| Compound | Symmetry | Theory | Predicted band gap [eV] |
|---|---|---|---|
| C4H10Te2 | #14 | ML-hybrid DFT (HSE06) | 3.0 |
| Cu2FeSnTe2S2 | Cm | ML-hybrid DFT (HSE06) | 0.9 |
| CdBa2O3 | #15 | ML-G₀W₀@HSE06 with spin-orbit coupling | 4.2 |
| SnPuRbCl6 | #149 | ML-hybrid DFT (HSE06) | 3.3 |
| Mg3ZrMnCd2O9 | I4mm | ML-hybrid DFT (HSE06) | 2.7 |
| RbSbP2O8 | #147 | ML-hybrid DFT (HSE06) | 5.2 |
| Ba3Se2O9 | P63/mmc | ML-G0W0 with spin-orbit coupling | 5.0 |
| Rh4MgCa | #65 | ML-hybrid DFT (HSE06) | 0.0 |
| HgPb2F6 | #71 | ML-hybrid DFT (HSE06) | 4.2 |
| AlRuLi2Ge2 | #122 | ML-hybrid DFT (HSE06) | 0.0 |
| H2MnTeO6 | #6 | ML-HSE06+D3 | 3.2 |
| U2Pb4CS11O | P-1 | ML-DD-r2SCANH with spin-orbit coupling | 1.9 |
| CsNiScF6 | Imma | ML-hybrid DFT (HSE06) | 6.1 |
| V2SnBr6 | #12 | ML-hybrid DFT (HSE06) | 2.9 |
| KCsXeF6 | #61 | ML-hybrid DFT (HSE06) | 4.1 |
| MoInSe2 | #194 | ML-hybrid DFT (HSE06) | 0.0 |
| TiBe2Se3 | #12 | ML-HSEsol | 1.1 |
| PtNa2 | #225 | ML-G0W0 with spin-orbit coupling | 1.7 |
| InCl3O9 | #167 | ML-GW (G₀W₀@r2SCAN) | 7.5 |
| HfAl4S8 | #10 | ML-hybrid DFT (HSE06) | 1.4 |
| Au2Pt2Bi4ScCa | #121 | ML-hybrid DFT (HSE06) | 0.0 |
| AlZnAg2CsS4 | #13 | ML-hybrid DFT (HSE06) | 3.0 |
| ZnMn3As4Pd16 | #6 | ML-hybrid DFT (HSE06) | 0.0 |
| NbSN | Pbca | ML-hybrid DFT (HSE06) | 1.3 |
| Y4GeAs2Se | #10 | ML-hybrid DFT (HSE06) | 0.0 |
| CrRb3H6 | #225 | ML-hybrid DFT (HSE06) | 4.6 |
| SbScSe3 | #62 | ML-hybrid DFT (HSE06) | 1.6 |
| Ti2GeO6 | #136 | ML-hybrid DFT (HSE06) | 3.0 |
| Be2Li3SbSe6 | #12 | ML-hybrid DFT (HSE06) | 0.9 |
| Ni6N2Se3 | #167 | ML-hybrid DFT (HSE06) | 0.0 |
| AlBaGe5O2N7 | #1 | ML-hybrid DFT (HSE06) | 4.2 |
| Si3Pd4 | Fm-3m | ML-hybrid DFT (HSE06) | 0.0 |